Estimates for ideal, clean interfaces

Compound & Theory & Remark & Work of separation [J/m²] \\
\hline
sodium iodide (100) covered by CaPtO$_3$(001) & ML-estimated r2SCAN+rVV10 & - & 0.76 \\
Pm-3m Sc3InN(100) on P42/mnm RuO2(110) & ML-estimated r2SCAN+rVV10 & - & 5.12 \\
diplatinum silicide (112) covered by tungsten carbide (10$\bar{1}$1) & ML-estimated r2SCAN+rVV10 & - & 3.61 \\
cadmium uranate (010) covered by tantalum nitride (11$\bar{2}$0) (P$\bar{6}$m2) & ML-estimated r2SCAN+rVV10 & this method failed a lab check: work of separation & 2.2 \\
Ti(0001) on ZnTiO3(10−14) (ilmenite structure) & ML-estimated r2SCAN+rVV10 & this method failed a lab check: a work of adhesion's change between two substrates & 3.53 \\
R3m NiS(10-11) on I4/mmm Ca4As2O(001) & ML-estimated r2SCAN+rVV10 & this method failed a lab check: work of separation & 1.61 \\
Fm-3m HfO2(111) on Fm-3m LiCl(100) & ML-estimated r2SCAN+rVV10 & - & 0.33 \\
lithium zinc nitride (110) covered by platinum(110) & ML-estimated r2SCAN+rVV10 & this method failed a lab check: work of separation & 2.9 \\